ML estimates for materials that may not exist (not first-principles results).

| crystal | space group | case | functional | median group velocity of heat-carrying phonons [km/s] |
|---|---|---|---|---|
| Sr2GaPN4 | Pmn2_1 | at 300 kelvin | ML-r²SCAN | 3.1 |
| BaAgF3 | Pm-3m | at 300 K | ML-r²SCAN | 2.0 |
| Pr(OH)2Cl | P21/m | at 300 K | ML-r2SCAN+rVV10 | 2.5 |
| USm2O6 | C2/c | at 300 K | ML-r2SCAN+rVV10 | 2.6 |
| LiCoS2 | C2/c | at 300 kelvin | ML-r²SCAN | 3.3 |
| CdAl2Se4 | I-4 | at 300 kelvin | ML-r2SCAN+rVV10 | 2.1 |
| K3LuO3 | P213 | at 300 K | ML-r²SCAN | 1.9 |
| AcSc3S6 | P2_1/m | at 300 kelvin | ML-r²SCAN | 2.6 |